{"formula": "LiSbF6", "sg": "R-3", "xc": "ML-r2SCAN meta-GGA", "vibrational free energy at 298 K [meV atom⁻¹]": 23}
{"formula": "orthorhombic BiInS3", "sg": "Pnma, No. 62", "xc": "ML-r2SCAN+rVV10", "vibrational free energy at 298 K [meV atom⁻¹]": -25}
{"formula": "cubic InSc3C", "sg": "Pm-3m, No. 221", "xc": "ML-r2SCAN meta-GGA", "vibrational free energy at 298 K [meV atom⁻¹]": 8}
{"formula": "Rh3Te8", "sg": "R-3", "xc": "ML-r2SCAN meta-GGA", "vibrational free energy at 298 K [meV atom⁻¹]": -38}
{"formula": "Y2Zn2OS3", "sg": "P3m1", "xc": "ML-r2SCAN+rVV10", "vibrational free energy at 298 K [meV atom⁻¹]": -5}
{"formula": "monoclinic Zn4Ge7P8", "sg": "Cc, No. 9", "xc": "ML-r2SCAN meta-GGA", "vibrational free energy at 298 K [meV atom⁻¹]": -1}
{"formula": "cubic BeCd3Se4", "sg": "P-43m, No. 215", "xc": "ML-r2SCAN+rVV10", "vibrational free energy at 298 K [meV atom⁻¹]": -33}
{"formula": "YNaHfS4", "sg": "Imma", "xc": "ML-r2SCAN meta-GGA", "vibrational free energy at 298 K [meV atom⁻¹]": -12}
{"formula": "rhombohedral MoNiBe3Mg4Ba3O16", "sg": "R3m, No. 160", "xc": "ML-r2SCAN+U", "vibrational free energy at 298 K [meV atom⁻¹]": 50}
{"formula": "monoclinic TiCoCa2O6", "sg": "P21/c, No. 14", "xc": "ML-r2SCAN+U", "vibrational free energy at 298 K [meV atom⁻¹]": 44}
{"formula": "triclinic Cr2KMnO6", "sg": "P1, No. 1", "xc": "ML-r2SCAN+U", "vibrational free energy at 298 K [meV atom⁻¹]": 51}
{"formula": "orthorhombic CoTiS3", "sg": "Pnma, No. 62", "xc": "ML-r2SCAN+rVV10", "vibrational free energy at 298 K [meV atom⁻¹]": 11}
{"formula": "cubic Eu2Ge2O7", "sg": "Fd-3m, No. 227", "xc": "ML-r2SCAN meta-GGA", "vibrational free energy at 298 K [meV atom⁻¹]": 43}
{"formula": "tetragonal HoKTe4", "sg": "P4/nbm, No. 125", "xc": "ML-r2SCAN+rVV10", "vibrational free energy at 298 K [meV atom⁻¹]": -64}
{"formula": "orthorhombic TlNaBr4", "sg": "Pnna, No. 52", "xc": "ML-r2SCAN+rVV10", "vibrational free energy at 298 K [meV atom⁻¹]": -76}
{"formula": "Co3Ag2S2", "sg": "R-3m", "xc": "ML-r2SCAN meta-GGA", "vibrational free energy at 298 K [meV atom⁻¹]": -14}
{"formula": "rhombohedral LuNaTe2", "sg": "R-3m, No. 166", "xc": "ML-r2SCAN+rVV10", "vibrational free energy at 298 K [meV atom⁻¹]": -57}
{"formula": "cubic MoTaSn2O6", "sg": "Fm-3m, No. 225", "xc": "ML-r2SCAN+U", "vibrational free energy at 298 K [meV atom⁻¹]": 13}
{"formula": "orthorhombic Sc2CaLi2F10", "sg": "Pbcn, No. 60", "xc": "ML-r2SCAN meta-GGA", "vibrational free energy at 298 K [meV atom⁻¹]": 26}
{"formula": "orthorhombic Bi2BaTeO3", "sg": "Pnma, No. 62", "xc": "ML-r2SCAN meta-GGA", "vibrational free energy at 298 K [meV atom⁻¹]": -24}
{"formula": "MnFeCu2O4", "sg": "P-1", "xc": "ML-r2SCAN+U", "vibrational free energy at 298 K [meV atom⁻¹]": 28}
{"formula": "Tl6SeO12", "sg": "R-3", "xc": "ML-r2SCAN meta-GGA", "vibrational free energy at 298 K [meV atom⁻¹]": 16}
{"formula": "MoO3", "sg": "P212121", "xc": "ML-r2SCAN meta-GGA", "vibrational free energy at 298 K [meV atom⁻¹]": 49}
{"formula": "orthorhombic GaAu", "sg": "Pnma, No. 62", "xc": "ML-r2SCAN meta-GGA", "vibrational free energy at 298 K [meV atom⁻¹]": -59}